Learned estimates of DFT results (not simulated directly).

Calculations on amorphous Bi66B34 oxide with ML-r2SCAN+rVV10 (remark: a learned potential made the glass) yield a density ρ of 7.3 g/cm3.
With ML-r2SCAN+rVV10, we obtain for amorphous Sn55In34W6Ir5 oxide (remark: a learned potential made the glass) a density ρ of 6.8 g/cm3.
With ML-r2SCAN+rVV10, we obtain for amorphous Ge44Hf17Se39 (remark: a learned potential made the glass) a density ρ of 6.4 g/cm3.
Calculations on a-Sb–P (13 at.% Sb and 87 at.% P) with ML-r2SCAN+rVV10 (remark: a learned potential made the glass) yield a density ρ of 3.3 g/cm3.
With ML-r2SCAN+rVV10, we obtain for a-La–Te–Se–S (26 at.% La, 46 at.% Te, 14 at.% Se and 14 at.% S) (remark: a learned potential made the glass) a density ρ of 5.7 g/cm3.
With ML-r2SCAN+rVV10, we obtain for a-La-Y-O-N (cation ratio La:Y = 52:48, N/(N+O) = 0.22) (remark: a learned potential made the glass) a density ρ of 5.6 g/cm3.
With ML-r2SCAN+rVV10, we obtain for a-AlTaOx (Al:Ta = 90:10) (remark: a learned potential made the glass) a density ρ of 4.0 g/cm3.
Calculations on a-Si0.66P0.22Y0.12Ox with ML-r2SCAN+rVV10 (remark: a learned potential made the glass) yield a density ρ of 2.6 g/cm3.
With ML-r2SCAN+rVV10, we obtain for amorphous Ge21Sb34Se45 (remark: a learned potential made the glass) a density ρ of 5.2 g/cm3.
With ML-r2SCAN+rVV10, we obtain for a-Ge–As–Te (6 at.% Ge, 33 at.% As and 61 at.% Te) (remark: a learned potential made the glass) a density ρ of 5.4 g/cm3.
Calculations on amorphous Sr91Zr9 oxide with ML-r2SCAN+rVV10 (remark: a learned potential made the glass) yield a density ρ of 4.5 g/cm3.
With ML-r2SCAN+rVV10, we obtain for a-Si–Te–Se (39 at.% Si, 36 at.% Te and 25 at.% Se) (remark: a learned potential made the glass) a density ρ of 3.8 g/cm3.
With ML-r2SCAN meta-GGA, we obtain for amorphous Co–Ti–Si alloy (70 at.% Co, 26 at.% Ti and 4 at.% Si) (remark: a learned potential made the glass) a density ρ of 7.5 g/cm3.
Calculations on amorphous Ni–Mo–B alloy (89 at.% Ni, 7 at.% Mo and 4 at.% B) with ML-r2SCAN meta-GGA (remark: a learned potential made the glass) yield a density ρ of 9.1 g/cm3.
With ML-r2SCAN+rVV10, we obtain for a-Hf0.64Al0.24Ti0.12Ox (remark: a learned potential made the glass) a density ρ of 7.7 g/cm3.
With ML-r2SCAN+rVV10, we obtain for a-Ge0.32B0.24Si0.23Al0.21Ox (remark: a learned potential made the glass) a density ρ of 2.8 g/cm3.
With ML-r2SCAN+rVV10, we obtain for a-Y-W-O-N (cation ratio Y:W = 55:45, N/(N+O) = 0.33) (remark: a learned potential made the glass) a density ρ of 6.4 g/cm3.
With ML-r2SCAN+rVV10, we obtain for a-Nb–Ge–Te (9 at.% Nb, 11 at.% Ge and 80 at.% Te) (remark: a learned potential made the glass) a density ρ of 5.5 g/cm3.
Calculations on a-W–Ga–Ge–Se (55 at.% W, 16 at.% Ga, 13 at.% Ge and 16 at.% Se) with ML-r2SCAN+rVV10 (remark: a learned potential made the glass) yield a density ρ of 12.6 g/cm3.
With ML-r2SCAN+rVV10, we obtain for a-Si0.46Nb0.34B0.2Ox (remark: a learned potential made the glass) a density ρ of 2.9 g/cm3.
With ML-r2SCAN meta-GGA, we obtain for amorphous Ni42Nb40Si18 (remark: a learned potential made the glass) a density ρ of 8.0 g/cm3.
Calculations on amorphous Ge7Te67Se26 with ML-r2SCAN+rVV10 (remark: a learned potential made the glass) yield a density ρ of 5.3 g/cm3.
Calculations on amorphous Ni28Co39P18B15 with ML-r2SCAN meta-GGA (remark: a learned potential made the glass) yield a density ρ of 7.7 g/cm3.
Calculations on amorphous Si77B11Sr6Cr6 oxynitride with 62% N with ML-r2SCAN+rVV10 (remark: a learned potential made the glass) yield a density ρ of 3.0 g/cm3.